Estimated by a model fitted to DFT

According to ML-predicted HSE06, Be on C's site next to interstitial Cl in C [Fd-3m] has a binding energy of the neutral pair of 6.03 eV.
According to ML-HSE06, the Sc_Zr-Mn_i pair in monoclinic ZrO2 [P21/c] has an association energy for Sc_Zr(-1) + Mn_i(+3) → Sc_Zr–Mn_i(+2) of 1.08 eV.
According to ML-predicted HSE06, the B_Hf-La_Hf complex in HfZrO4 [Pc] (an ordered alloy) has a binding energy of the 0 complex of 1.6 eV.
According to ML-estimated HSE06, the nearest-neighbour configuration of S on the N sublattice and the Ti_Ga substitutional defect in wurtzite GaN has a neutral-state association energy of 0.29 eV.
At the ML-predicted HSE06 level, the O_i defect immediately neighbouring the Ba_Hf substitutional defect in monoclinic HfO2 shows an energy lowering upon pairing, Ba_Hf(-2) + O_i(-2) → Ba_Hf–O_i(-4) of 0.04 eV.
At the ML-estimated HSE06 level, a complex of Cl in place of one O atom and a Li interstitial in β-Ga2O3 shows a charge-neutral pair binding energy of -0.35 eV.
According to ML-estimated HSE06, Be on Al's site next to interstitial N in zinc-blende AlAs has a binding energy of the neutral pair of 1.38 eV.
According to ML-HSE, P incorporated on the Si sublattice paired with the vanadium interstitial in 4H-silicon carbide [P6₃mc, #186] has a binding energy (positive if they attract) (P_Si(+1) + vanadium_i(0) → P_Si–vanadium_i(+1)) of 0.45 eV.
At the ML-HSE06 level, the Mn_Al-Y_Al pair in wurtzite AlN shows a neutral complex dissociation energy of 0.21 eV.
At the estimated HSE06 level, N on O's site next to interstitial F in alpha-Al2O3 [R-3c] shows a binding energy (positive if they attract) (N_O(+1) + F_i(0) → N_O–F_i(+1)) of 2.18 eV.
According to ML-estimated HSE06, substitutional Re on the Si site next to an extra H atom between lattice sites in α-quartz SiO2 has a reaction energy gain for Re_Si(-1) + H_i(-1) → Re_Si–H_i(-2) of 0.06 eV.
At the ML-predicted HSE06 level, a complex of Ca in place of one In atom and Sn replacing an In atom in cubic In2O3 shows a defect-pair binding energy for Ca_In(0) + Sn_In(+1) → Ca_In–Sn_In(+1) of 0.22 eV.